# A fitted model's guesses (not calculations)

Formula	Symmetry	System	Functional	Remark	Result
Be₅O₁₅Ta₄	P3̄c1	-	ML-r2SCAN shifted to the HSE06 gap	-	refractive index at 589 nm (across c) 2.07
ordered Sr₁.₅Ca₁.₅AgCl	Cmmm	-	ML-DFT (PBEsol)	-	magnetic moment 0.000 μB per atom
Ca₂Ir₃PdSb₄	P4̄m2	-	ML-r2SCAN meta-GGA	-	cohesive energy 4.59 eV/atom
AcF₆La	R3̄m	-	ML-r2SCAN shifted to the HSE06 gap	-	refractive index at 589 nm (across c) 1.57
AuCoGeNi	F4̄3m	-	ML-r2SCAN meta-GGA	-	rms Fermi velocity 5.95 ×10⁵ m/s
BiMg₂Sr₅	Pnma	-	ML-r2SCAN meta-GGA	-	reflectance (650 nm) 52.5 %
FeMg₂Nd₂	I4/mmm	-	ML-r2SCAN meta-GGA	-	interband ε2 (2 eV) 19.2
Dy2Ni2As	P4/mbm	-	ML-r2SCAN meta-GGA	-	reflectance (650 nm) 56.1 %
CoO₆Sr₂Ta	Fm3̄m	interstitial H atom, in the growth regime where the defect forms most readily	ML-r2SCAN with HSE06 band edges	further charges may be stable	formation energy with Fermi level at valence band top (charge +1) -1.04 eV
CeScTi4Ni4S	P4/mmm	-	ML-r2SCAN meta-GGA	-	states at Fermi level 0.81 per eV per atom
BLaNa₂O₄	I4̄	-	ML-r2SCAN meta-GGA	-	strongest infrared line's intensity 2200 km/mol
Al0.125Ga0.875P/In0.25Ga0.75P on GaP(001)	-	-	ML-HSE06 + spin-orbit coupling	-	estimated second layer's gap 1.98 eV